Estimated by a model fitted to DFT

* quartz-type GeO2, +1 state of interstitially diffusing W: ML-estimated HSE06 activation energy for migration 1.26 eV
* ZrO2, -6 state of the Sr_Zr-V_Zr pair, tetragonal: ML-estimated r2SCAN rate-limiting migration barrier 3.15 eV
* AlN, vacancy-mediated Ga_N (V_N partner) with charge +3, wurtzite: ML-HSE06 migration barrier 3.59 eV
* CaF2 in Fm-3m, vacancy-assisted Cl on F sites (with V_F) in charge state +3, fluorite-type: ML-predicted r2SCAN kinetic barrier to long-range diffusion 1.94 eV
* zinc-blende GaAs, Hf_i in the +1 charge state: ML-HSE06 migration energy 2.03 eV
* Si in Fd-3m, -1 state of diffusing Cl interstitials, diamond-cubic: estimated r2SCAN diffusion barrier 1.11 eV
* In2O3, C_O–V_O complex with charge 0, bixbyite: ML-estimated r2SCAN migration enthalpy 2.05 eV
* MgO in Fm-3m, Pd_int^+1, rock-salt: ML-estimated r2SCAN migration energy 0.42 eV
* hafnon, HfSiO4, +1 state of vacancy-assisted S on O sites (with V_O): estimated r2SCAN long-range migration barrier 3.37 eV
* ZrN in Fm-3m, vacancy-mediated Al diffusion, rock-salt, on N's site, paired with a vacancy of N: estimated r2SCAN activation energy for migration 4.05 eV
* SiC, +1 state of H on Si moving with a neighbouring V_Si, 4H: ML-predicted r2SCAN hopping barrier for long-range diffusion 3.7 eV
* Sc2O3 in Ia-3, Zr migration by the interstitial mechanism, bixbyite, charge 0: surrogate HSE06 diffusion barrier 1.88 eV
* ZnSe in F-43m, mobile interstitial Hf carrying total charge +3, zinc-blende: surrogate HSE06 migration energy 1.51 eV
* AlAs in F-43m, Mo migration by the interstitial mechanism, zinc-blende, charge 0: ML-estimated HSE06 hopping barrier for long-range diffusion 1.56 eV
* InGaAs2, Ni interstitial [+2], ordered zinc-blende: surrogate r2SCAN activation energy for migration 0.53 eV
* Nb in Im-3m, substitutional Pd on the Nb sublattice diffusing with a Nb vacancy, bcc: surrogate r2SCAN hopping barrier for long-range diffusion 1.29 eV
* orthorhombic NiSi, Sc_Si + V_Si complex: ML-predicted r2SCAN migration barrier 1.83 eV
* Si3N4, As on interstitial sites with charge +3, β-phase: ML-predicted r2SCAN migration energy 0.26 eV
* TiO2 in P42/mnm, migration of interstitial Mn, rutile, charge +2: ML-estimated HSE06 activation energy for migration 0.79 eV
* GaP, vanadium hopping between interstitial positions, charge state +3: surrogate r²SCAN migration barrier 1.54 eV
* LiTaO3 in R3c, S_i in the -2 charge state, rhombohedral: ML-predicted HSE06 energy barrier for diffusion (excluding formation) 1.19 eV
* rock-salt TiC, Pt_C + V_C complex: ML-estimated r2SCAN activation energy for migration 4.6 eV
* wurtzite GaN, mobile interstitial As, q = +5: surrogate r2SCAN migration barrier 2.02 eV
* wurtzite ZnO, -1 state of Fe on the Zn site paired with a Zn vacancy: surrogate r2SCAN kinetic barrier to long-range diffusion 1.18 eV